These calculated values have been blurred a little, so none is exact.

The short answer is that the approximate r²SCAN energy barrier for three-dimensional migration for vacancy-assisted diffusion of substitutional tungsten on ruthenium sites in ruthenium metal is about 3.01 eV.
Entry for Sr3Ti2O7 (001) with a Cu2ZnGeTe4 (001) overlayer: approximate r²SCAN+rVV10 with HSE06 band edges electron barrier from the substrate into the film = -1.33 eV.
Approximate r²SCAN (VASP, relaxed) | Se_Si in the film at the a-Ti0.50Si0.50/Si interface (sample 10, site 6, neighbors: 5 Ti, 1 Si) | electron SBH shift | about -0.07 eV
The predicted pair binding energy ((La_Hf–Ta_Hf)^{3-} from La_Hf^{-} + Ta_Hf^{2-}, positive = bound) for the lanthanum-tantalum pair (La_Hf–Ta_Hf) in hafnium dioxide (Pca21), using approximate r²SCAN, is 0.27 eV.
For the ΔE_m for migration in the (0 0 1) plane of vacancy-assisted diffusion of substitutional magnesium on aluminum sites in corundum aluminium oxide (charge state -4) (remark: 1 of the search's elastic bands or relaxations gave no result, which could hide a lower path; The guest and the vacancy have formal charges of one sign, so they may repel, and be kept together only by the definition), approximate HSE yields about 2.2 eV.
We report the approximate r²SCAN (Ansatz, relaxing) average segregation energy per defect for Ir Σ3(111) with C_i at GB site 1 as about -0.43 eV.
Within the approximate HSE approximation, the energy at the top of the highest solute-atom jump for vacancy-assisted diffusion of substitutional scandium on aluminum sites in aluminum arsenide (charge state -3) takes the value 0.3 eV.
Using approximate r²SCAN, we find that the 3D migration energy E_m (upper bound) for interstitial hydrogen diffusion in orthorhombic disilicon dinitride oxide (charge state +1) is 2.59 eV.
Result for the beryllium-nitrogen pair (Be_Ga–N_O) in monoclinic gallia (remark: Be_Ga–N_O(+2) has rearranged away from the named sites; the host may rearrange around Be_Ga–N_O(+2)), approximate PBE0 level, pair binding energy ((Be_Ga–N_O)^{2+} from Be_Ga^{0} + N_O^{2+}, positive = bound): 1.64 eV.
With the approximate r²SCAN functional, the charge-state transition level (-/2-) referenced to the VBM for Al on Ge's site next to Al on Ge's site in diamond-cubic Ge (Fd-3m) works out to 0.09 eV.
Result for a Σ5(310) grain boundary in molybdenum with sulfur segregated to interstitial site 1, approximate r²SCAN level, average segregation energy per defect: about -2.61 eV.
Approximate r²SCAN+rVV10 with HSE06 band edges puts the electron barrier from the bottom layer into the top layer for the MoSSe/HfSSe vdW heterojunction at 1.2 eV.
What does approximate r²SCAN+rVV10 give for the unrelaxed work of adhesion of single-layer PtS2 on a Nb (100) electrode (remark: the sheet didn't stay whole)? 7.81 J m⁻².
In this work, the average segregation energy per defect for the Mo Σ3(110) twist GB with substitutional S at the open site at the approximate r²SCAN level is about -0.88 eV.
Approximate r²SCAN | W Σ3(111) with substitutional S at the compressed GB site | average segregation energy per defect | about -3.02 eV
Going by approximate HSE, the pair binding energy (neutral pair from neutral constituents, positive = bound) for La on Hf's site next to N on O's site in HfSiO4 (I41/amd) should be 1.82 eV.
